Rough figures, taken from calculations and perturbed at random

We ran approximate HSE06 on one F atom in place of a host O atom in the first coordination shell of the Ca_Zr substitutional defect in monoclinic ZrO2 (P21/c) (remark: the host may rearrange around Ca_Zr–F_O(+1); the host may rearrange around Ca_Zr(0)) and found that its binding energy (positive if they attract) (Ca_Zr(0) + F_O(+1) → Ca_Zr–F_O(+1)) is 0.47 eV.
We ran approximate HSE06 on a vacant N site with a single Hf atom replacing Si as its nearest neighbour in β-Si3N4 and found that its Fermi-level-dependent binding energy at the valence band's top is 0.87 eV.
When O occupying one As site next to the O_As substitutional defect in zinc-blende AlAs is calculated with approximate HSE06, the fixed-charge binding energy (q = +2) is -0.23 eV.
We ran approximate HSE06 on the 1NN complex of an extra H atom between lattice sites with the V_Si defect in 4H-SiC (remark: v_Si–H_i can rearrange into a lower defect; v_Si can rearrange into a lower defect) and found that its binding energy (positive if they attract) (between neutral defects) is 4.85 eV.
When the O vacancy beside a vacancy on the Ge site in rutile GeO2 is calculated with approximate HSE06 (remark: v_Ge–v_O can rearrange into a lower defect; v_Ge(0) can rearrange into a lower defect; the host may rearrange around v_Ge(0); v_Ge can rearrange into a lower defect), the binding energy for all-neutral constituents is 5.09 eV.
We ran approximate HSE06 on an extra, interstitial O atom beside Sb on the Ge site in diamond-cubic Ge and found that its equilibrium binding energy at the valence band's top is 0.15 eV.
When a Sn_Ga substitution next to an As vacancy in ZB GaAs is calculated with approximate HSE06 (remark: Sn_Ga–v_As can rearrange into a lower defect; v_As can rearrange into a lower defect), the binding energy with pair and constituents neutral is 1.82 eV.
When the Ge_Ga-Sn_Ga complex in β-Ga2O3 is calculated with approximate HSE06, the charge-conserving binding energy for Ge_Ga(+1) + Sn_Ga(+1) → Ge_Ga–Sn_Ga(+2) is -0.42 eV.
We ran approximate HSE06 on the V_N defect adjacent to O at a site normally held by N in wurtzite GaN (P63mc) and found that its equilibrium binding energy at the conduction band's bottom is 0.67 eV.
We ran approximate HSE06 on one Sr atom in place of a host Hf atom as a nearest neighbour of one H atom in an interstitial position in polar orthorhombic HfO2 (remark: the host may rearrange around Sr_Hf–H_i(+2); the host may rearrange around Sr_Hf(+1)) and found that its binding energy (positive if they attract) (Sr_Hf(+1) + H_i(+1) → Sr_Hf–H_i(+2)) is 0.04 eV.
We ran approximate HSE06 on the Si_Hf-V_Zr pair in HfZrO4 (Pc) (an ordered alloy) (remark: Si_Hf–v_Zr(0) can rearrange into a lower defect; the host may rearrange around Si_Hf–v_Zr(0); Si_Hf–v_Zr can rearrange into a lower defect; v_Zr(0) can rearrange into a lower defect; the host may rearrange around v_Zr(0); v_Zr can rearrange into a lower defect) and found that its pair binding energy (Si_Hf(0) + v_Zr(0) → Si_Hf–v_Zr(0)) is 0.54 eV.
When P at a site normally held by Te paired with P occupying one Te site at nearest-neighbour distance in zinc-blende ZnTe is calculated with approximate HSE06, the binding energy for P_Te(-1) + P_Te(-1) → P_Te–P_Te(-2) is -0.33 eV.
We ran approximate HSE06 on P on the Si site paired with substitutional Sb on the Si sublattice in zinc-blende SiGe (an ordered alloy) (remark: P_Si(+1) can rearrange into a lower defect) and found that its binding energy when E_F lies at the conduction band's bottom is -0.31 eV.
We ran approximate HSE06 on a complex of an arsenic vacancy and a vacancy on the boron site in zinc-blende BAs (remark: v_As–v_B can rearrange into a lower defect; v_As(0) can rearrange into a lower defect) and found that its charge-neutral pair binding energy is 3.19 eV.
When the nearest-neighbour pair of a single N atom replacing O and N on the O sublattice in hafnon (HfSiO4) is calculated with approximate HSE06, the binding energy (positive if they attract) (N_O(0) + N_O(0) → N_O–N_O(0)) is 1.57 eV.
We ran approximate HSE06 on the Cr interstitial and Sn at a site normally held by Si side by side in diamond cubic Si and found that its binding energy (attraction positive) for Sn_Si(0) + Cr_i(+1) → Sn_Si–Cr_i(+1) is 0.49 eV.
We ran approximate HSE06 on S in place of one P atom paired with Sn in place of one In atom in zinc-blende InP (F-43m) and found that its binding energy of the pair in charge state 0 is -0.03 eV.
We ran approximate HSE06 on Mg at a site normally held by Ti immediately neighbouring Na at a site normally held by Sr in tetragonal SrTiO3 (remark: sensitive to the host's soft mode; the perfect host can distort, which the reference lacks; the host may rearrange around Mg_Ti–Na_Sr(-1); the host may rearrange around Mg_Ti(0)) and found that its energy lowering upon pairing, Mg_Ti(0) + Na_Sr(-1) → Mg_Ti–Na_Sr(-1) is 0.65 eV.
When Si at a site normally held by In in the first coordination shell of the Hf-on-In substitution in bixbyite In2O3 is calculated with approximate HSE06, the binding energy with pair and constituents neutral is -0.05 eV.
We ran approximate HSE06 on the S_O-Na_i complex in alpha-quartz SiO2 (P3221) (remark: S_O–Na_i(+3) may not be converged; the host may rearrange around S_O–Na_i(+3); S_O(+2) may not be converged; the host may rearrange around S_O(+2)) and found that its binding energy at E_F = the valence band's top is -1.91 eV.
We ran approximate HSE06 on P on the C site beside an O atom occupying a C site in diamond and found that its binding energy (positive if they attract) (O_C(+1) + P_C(+1) → O_C–P_C(+2)) is -0.32 eV.
We ran approximate HSE06 on the nearest-neighbour configuration of the Mg_Al substitutional defect and C substituting for N in wurtzite AlN (remark: C_N–Mg_Al(+5) can rearrange into a lower defect; C_N–Mg_Al(+5) may not be converged; C_N(+5) may not be converged) and found that its binding energy of the +5 complex is 2.69 eV.
When the Li_Zn-H_i pair in wurtzite ZnO (P63mc) is calculated with approximate HSE06 (remark: a level of Li_Zn(0) may be missing; Li_Zn probably holds its hole too weakly here), the neutral complex dissociation energy is 3.46 eV.
When a complex of a magnesium atom occupying a boron site and a nitrogen atom occupying a boron site in h-BN (P63/mmc) is calculated with approximate HSE06, the complex binding energy, Mg_B(0) + N_B(+1) → Mg_B–N_B(+1) is 2.16 eV.
When a complex of substitutional hafnium on the aluminum sublattice and a vacancy on the oxygen site in θ-Al2O3 (C2/m) is calculated with approximate HSE06, the binding energy of the -1 complex is 0.95 eV.